Within ML-r²SCAN+rVV10 with HSE06 band edges, $\mathrm{V_{H}}$ in Fr$_{2}$(OH)Cl (#11) (remark: further charges may be stable) is found to have a charge-state transition level (0/1+) referenced to the VBM of 0.97 eV.